Machine-learning estimates, not calculations

We ran ML-predicted r2SCAN+rVV10 on a film of TiSi2(021) [Cmcm] on MgBr2(0001) [P-3m1] (remark: this method failed a lab check: work of separation) and found that its work of separation (WoS) is 0.22 J/m².